Properties predicted by machine learning (not calculations).

RbF(100)/rhombohedral Al2O3(0001), lattice match 2 / ML-r2SCAN+rVV10 with HSE06 band edges / valence offset (film less substrate): -1.8 eV
LaCrO3(100)/Bi2O2Se(101) / ML-r2SCAN+rVV10 with HSE06 band edges / valence offset (film less substrate): -0.9 eV
P-4m2 InGaP2(100) [zincblende (110)] on P63mc BeO(11-20) / ML-r2SCAN+rVV10 with HSE06 band edges / valence offset (film less substrate): 3.6 eV
LaAsTe(101)/SiC(110) [F-43m] / ML-r2SCAN+rVV10 with HSE06 band edges / valence offset (film less substrate): 1.5 eV